Estimated by a model fitted to DFT

| Formula | Symmetry | Case | Method | Result |
|---|---|---|---|---|
| ZrO2 | P21/c | Mn_Zr with a neighbouring V_Zr, q = -1, monoclinic | ML-predicted r2SCAN | migration enthalpy 2.81 eV |
| orthorhombic YF3 | - | Sn_int with charge +4 | ML-HSE06 | energy barrier for diffusion (excluding formation) 1.98 eV |
| SiC | F-43m | Ti migration by the interstitial mechanism, 3C, charge 0 | surrogate r2SCAN | activation energy for migration 2.31 eV |
| ZnTe | F-43m | Cd_i, q = +2, zinc-blende | surrogate r2SCAN | migration barrier 0.54 eV |